Ca3 Nb2 (I-42d) / ML-r2SCAN+rVV10 / bulk over shear modulus: 2.02
Ba1 Hf1 La3 O12 Sc1 Y2 (P21) / ML-r²SCAN / transverse sound speed: 3.35 km/s
Ba2SrBeO4 (P-3c1) / ML-r2SCAN+rVV10 / distance to the next conduction band: 0.60 eV
Rb3 S3 Sb1 (P213), 300 K / ML-r2SCAN+rVV10 / isochoric heat capacity: 1.17 MJ/(m³ K)
Pb4MnSb3O12 (Im-3m) / ML-r2SCAN+U / vibrational free energy (298 K): 8 meV/atom
O1 Ra2 Te1 (R-3m) / ML-r2SCAN+rVV10 shifted to the HSE06 gap / refractive index at long wavelengths: 2.22
glassy CaZrSiOx (Ca:Zr:Si = 38:37:25) / ML-r2SCAN with HSE06's shift (remark: a learned potential made the glass; this method failed a lab check) / refractive index at 633 nm: 1.858
AsMoO3 (P21/c) / ML-r2SCAN+U / minimum lattice thermal conductivity: 0.94 W/(m K)
Hf2RuPd (P4/mmm) / ML-r²SCAN / lowest plasmon: 12.5 eV
Bi1 Cu1 Pd2 (P-6m2) / ML-r²SCAN / sunlight absorbed by an opaque piece: 35.3 %
La2 P1 Pt2 Si1 (P-6m2) / ML-r²SCAN / absorption of a small sphere in water (700 to 1350 nm): 6.93 μm²/μm³
MgCoP4O12 (P-1) / ML-r2SCAN+U / vibrational free energy (100 K): 98.2 meV/atom
Co1 Nb1 Ni4 Si3 Ti2 (Pca21) / ML-r²SCAN / plasmonic quality −ε1/ε2 at 633 nm: 0.00
Fd-3m TiW(100) [bcc (100)] on P63/mmc Ti2AlN(0001) / ML-r2SCAN+rVV10 / shortest distance across: 2.58 Å
Al3 Pd1 Y2 (Pmm2) / ML-r²SCAN / resistivity times mean free path along best axis: 10.0 ×10⁻¹⁶ Ω m²
Co1 Ga1 Li1 Na1 S4 (Pc) / ML-r²SCAN / mean sound speed: 2.60 km/s